At the ML-r2SCAN+rVV10 level, amorphous S80Zr12Zn8 oxide (remark: a learned potential made the glass) shows a volumetric mass density of 3.19 g/cm3. At the ML-r2SCAN+rVV10 level, a-Ge38Te58S4 (remark: a learned potential made the glass) shows a volumetric mass density of 5.31 g/cm3.